AlCr in contact with SiO2
functional: ML-r2SCAN
remark: a learned potential made the glass; this method failed a lab check
effective workfunction Φ_eff: 3.89 eV

Zr3Bi on amorphous Al2O3
functional: ML-r2SCAN
remark: a learned potential made the glass; this method failed a lab check
effective workfunction Φ_eff: 3.72 eV

largely disordered Pt3Zr in contact with ZrO2, with 7 O/nm² at the interface
functional: ML-r2SCAN
remark: a learned potential made the glass; this method failed a lab check
effective workfunction Φ_eff: 4.99 eV

MnTa in contact with Al2O3, with 7 O/nm² at the interface
functional: ML-r2SCAN
remark: a learned potential made the glass; this method failed a lab check
effective workfunction Φ_eff: 4.59 eV

Bi in contact with ZrO2, with 2 O/nm² at the interface
functional: ML-r2SCAN
remark: a learned potential made the glass; this method failed a lab check
effective workfunction Φ_eff: 4.61 eV

largely disordered IrSc in contact with HfO2, with 4.5 O/nm² at the interface
functional: ML-r2SCAN
remark: a learned potential made the glass; this method failed a lab check
effective workfunction Φ_eff: 3.86 eV

CoSi3 in contact with HfSiO4
functional: ML-r2SCAN
remark: a learned potential made the glass; this method failed a lab check
effective workfunction Φ_eff: 4.37 eV

crystalline Ca3ScN4 on amorphous Al2O3
functional: ML-r2SCAN
remark: a learned potential made the glass; this method failed a lab check
effective workfunction Φ_eff: 3.47 eV

AlZr in contact with Al2O3
functional: ML-r2SCAN
remark: a learned potential made the glass; this method failed a lab check
effective workfunction Φ_eff: 3.72 eV

largely disordered Tl3Ta in contact with ZrO2, with 4.5 O/nm² at the interface
functional: ML-r2SCAN
remark: a learned potential made the glass; this method failed a lab check
effective workfunction Φ_eff: 4.23 eV

Zr3Mo on amorphous Al2O3
functional: ML-r2SCAN
remark: a learned potential made the glass; this method failed a lab check
effective workfunction Φ_eff: 3.67 eV

crystalline HfMo on amorphous Al2O3 with 4.5 O/nm² between them
functional: ML-r2SCAN
remark: a learned potential made the glass; this method failed a lab check
effective workfunction Φ_eff: 3.82 eV

Os3Y in contact with Al2O3
functional: ML-r2SCAN
remark: a learned potential made the glass; this method failed a lab check
effective workfunction Φ_eff: 3.60 eV

Mo3Au on amorphous Al2O3
functional: ML-r2SCAN
remark: a learned potential made the glass; this method failed a lab check
effective workfunction Φ_eff: 4.30 eV

largely disordered LaRe in contact with ZrO2
functional: ML-r2SCAN
remark: a learned potential made the glass; this method failed a lab check
effective workfunction Φ_eff: 3.46 eV

AgIn in contact with ZrO2
functional: ML-r2SCAN
remark: a learned potential made the glass; this method failed a lab check
effective workfunction Φ_eff: 3.98 eV

largely disordered Ba3Al in contact with Al2O3, with 4.5 O/nm² at the interface
functional: ML-r2SCAN
remark: a learned potential made the glass; this method failed a lab check
effective workfunction Φ_eff: 2.99 eV

crystalline Mo3NbN4 on amorphous Al2O3 with 7 O/nm² between them
functional: ML-r2SCAN
remark: a learned potential made the glass; this method failed a lab check
effective workfunction Φ_eff: 5.79 eV

crystalline RuC in contact with HfO2, with 2 O/nm² at the interface
functional: ML-r2SCAN
remark: a learned potential made the glass; this method failed a lab check
effective workfunction Φ_eff: 4.44 eV

crystalline MoSc in contact with Al2O3
functional: ML-r2SCAN
remark: a learned potential made the glass; this method failed a lab check
effective workfunction Φ_eff: 3.47 eV

crystalline YAl in contact with HfO2, with 7 O/nm² at the interface
functional: ML-r2SCAN
remark: a learned potential made the glass; this method failed a lab check
effective workfunction Φ_eff: 3.35 eV

crystalline RhW in contact with HfO2
functional: ML-r2SCAN
remark: a learned potential made the glass; this method failed a lab check
effective workfunction Φ_eff: 4.34 eV

crystalline Sb3HfC4 in contact with ZrO2, with 2 O/nm² at the interface
functional: ML-r2SCAN
remark: a learned potential made the glass; this method failed a lab check
effective workfunction Φ_eff: 3.94 eV

Pt3Nb in contact with Al2O3, with 2 O/nm² at the interface
functional: ML-r2SCAN
remark: a learned potential made the glass; this method failed a lab check
effective workfunction Φ_eff: 5.14 eV